Machine-learning estimates, not calculations

According to ML-r2SCAN meta-GGA, ruthenium hopping between interstitial positions in tetragonal ZrO2 (q=+1) has a migration barrier of 2.14 eV.

At the ML-r2SCAN meta-GGA level, indium hopping between interstitial positions in fluorite-type CaF2 (q=+1) shows a migration barrier of 1.22 eV.

At the ML-estimated HSE06 hybrid DFT level, bromine hopping between interstitial positions in orthorhombic YF3 (q=-1) shows a migration barrier of 0.83 eV.

According to surrogate HSE06 hybrid DFT, germanium-vacancy-assisted migration of germanium-site ruthenium in Ge (q=0) has a migration barrier of 1.43 eV.

At the estimated HSE06 hybrid DFT level, antimony hopping between interstitial positions in cuprite Cu2O (q=+1) shows a migration barrier of 0.52 eV.

At the ML-r2SCAN meta-GGA level, sulfur hopping between interstitial positions in rhombohedral LiTaO3 (q=+2) shows a migration barrier of 1.22 eV.

At the surrogate HSE06 hybrid DFT level, beryllium hopping between interstitial positions in ZnSe (q=+2) shows a migration barrier of 0.74 eV.

At the ML-predicted r2SCAN meta-GGA level, vanadium migration by the interstitial mechanism in SiC (space group P63mc) (4H, charge +1) shows a migration barrier of 3.11 eV.

At the ML-estimated r2SCAN meta-GGA level, Cu migration by the interstitial mechanism in GaP (space group F-43m) (zinc-blende, charge +2) shows a migration barrier of 0.52 eV.

According to surrogate r2SCAN meta-GGA, gallium-vacancy-assisted migration of gallium-site niobium in β-Ga2O3 (q=-1) has a migration barrier of 2.63 eV.

At the ML-r2SCAN meta-GGA level, Mn migration by the vacancy mechanism in NiSi2 (space group Fm-3m) (fluorite-type, on Si's site, paired with a vacancy of Si) shows a migration barrier of 1.91 eV.

According to ML-r2SCAN meta-GGA, Sc migration by the interstitial mechanism in Si2N2O (space group Cmc21) (orthorhombic, charge +1) has a migration barrier of 0.82 eV.

According to surrogate r2SCAN meta-GGA, silicon hopping between interstitial positions in AlN (q=+2) has a migration barrier of 1.12 eV.

At the surrogate HSE06 hybrid DFT level, chlorine hopping between interstitial positions in bulk 2H-MoS2 (q=+1) shows a migration barrier of 1.27 eV.

At the estimated r2SCAN meta-GGA level, hydrogen hopping between interstitial positions in rutile TiO2 (q=-1) shows a migration barrier of 0.72 eV.

At the ML-predicted r2SCAN meta-GGA level, phosphorus hopping between interstitial positions in ZnTe (q=+1) shows a migration barrier of 0.44 eV.